Values estimated by a neural network (not first-principles results)

Calculations on amorphous Ta<sub>2</sub>O<sub>5</sub>–GeO<sub>2</sub> (72.4 mol% Ta<sub>2</sub>O<sub>5</sub>, 27.6 mol% GeO<sub>2</sub>) with ML-r²SCAN+rVV10 (remark: a learned potential made the glass) yield a Young's modulus of 88 GPa.
With ML-DFT (r2SCAN), we obtain for the neutral oxygen vacancy in HfO<sub>5</sub>SSr<sub>2</sub>Zr (Pm-3m, #221) (O-rich conditions) a formation energy of 6.79 eV.